# Output of a DFT surrogate (not simulated directly)

When R-3m Sb2Te3(0001) on P-3m1 MgBr2(0001) is calculated with ML-r²SCAN+rVV10 with HSE06 band edges, the valence offset (film less substrate) is 3.26 eV.